According to ML-r²SCAN, trigonal As2IrNi3Ti6Zn (space group P31m) has a reflectance at 650 nm of 50.8 %. At the ML-r²SCAN level, tetragonal Al2GeNi2Pt (space group P4/mmm) shows a reflectance at 650 nm of 57.7 %. At the ML-r2SCAN+rVV10 level, monoclinic FeSe3Sn4 (space group Pm) shows a reflectance at 650 nm of 50.6 %. At the ML-r²SCAN level, cubic ScZn (space group Pm-3m) shows a reflectance at 650 nm of 50.6 %. At the ML-r²SCAN level, tetragonal Mg3Zr5 (space group P4/mmm) shows a reflectance at 650 nm of 60.2 %. According to ML-r2SCAN+rVV10, Tl3C4 (space group P-43m) has a reflectance at 650 nm of 39.7 %. At the ML-r²SCAN level, monoclinic Ni10P3Sn12Zn5 (space group C2/m) shows a reflectance at 650 nm of 59.4 %. According to ML-r²SCAN, monoclinic Au4BaSn (space group C2/m) has a reflectance at 650 nm of 64.2 %. According to ML-r²SCAN, LaYScGa (space group F-43m) has a reflectance at 650 nm of 58.1 %. At the ML-r²SCAN level, tetragonal AuGa2Ir9 (space group P4/mmm) shows a reflectance at 650 nm of 68.4 %. According to ML-r²SCAN, hexagonal Al3CoCr3Si2 (space group P-62m) has a reflectance at 650 nm of 50.9 %. According to ML-r²SCAN, tetragonal Co2Ga3Ni (space group P4/mmm) has a reflectance at 650 nm of 45.4 %. At the ML-r²SCAN level, tetragonal Mn4Si2Zr (space group P4_2/mnm) shows a reflectance at 650 nm of 53.5 %. At the ML-r²SCAN level, tetragonal Cr2GaIr9 (space group P4/mmm) shows a reflectance at 650 nm of 65.2 %. At the ML-r²SCAN level, S3Pd4Fe7 (space group C2/m) shows a reflectance at 650 nm of 55.1 %. At the ML-r²SCAN level, trigonal N3Pd3Sc2V4 (space group P31m) shows a reflectance at 650 nm of 57.2 %. According to ML-r²SCAN, Ta4MnCr3 (space group P4/mmm) has a reflectance at 650 nm of 52.4 %. According to ML-r²SCAN, tetragonal GaLu2Pd2 (space group P4/mbm) has a reflectance at 650 nm of 61.2 %. According to ML-r²SCAN, tetragonal Cd9Cu4Mg4 (space group I4/m) has a reflectance at 650 nm of 80.7 %. At the ML-r²SCAN level, Bi16O15 (space group R-3m) shows a reflectance at 650 nm of 27.6 %. According to ML-r²SCAN, Mg4Ag3Ga4 (space group P2/m) has a reflectance at 650 nm of 77.1 %. At the ML-r²SCAN level, SrCa2LaNiAg11 (space group P1) shows a reflectance at 650 nm of 69.9 %. According to ML-r²SCAN, hexagonal AuCa2Ge3 (space group P6/mmm) has a reflectance at 650 nm of 40.7 %. According to ML-r²SCAN, tetragonal Cr2Ir9Ru (space group P4/mmm) has a reflectance at 650 nm of 67.7 %. At the ML-r²SCAN level, Hf3Pd2AgAl3 (space group P-62m) shows a reflectance at 650 nm of 57.8 %. According to ML-r²SCAN, trigonal C3Ga4Hf8N (space group P-3m1) has a reflectance at 650 nm of 50.9 %. According to ML-r²SCAN, orthorhombic AlIrLa4Pd5Sb4 (space group Pmmm) has a reflectance at 650 nm of 45.1 %. At the ML-r²SCAN level, trigonal Ga2Mg3Ni4 (space group P-3m1) shows a reflectance at 650 nm of 50.9 %. According to ML-r2SCAN+U+rVV10, K6Sc6Cr3N2Cl18 (space group P4mm) has a reflectance at 650 nm of 11.6 %. At the ML-r²SCAN level, trigonal AlAs2Hf3Sb2 (space group P3m1) shows a reflectance at 650 nm of 46.3 %. At the ML-r²SCAN level, hexagonal AlCuHfPd (space group P-6m2) shows a reflectance at 650 nm of 42.2 %. According to ML-r²SCAN, tetragonal Ag2GaMg3 (space group P4/mmm) has a reflectance at 650 nm of 85.2 %.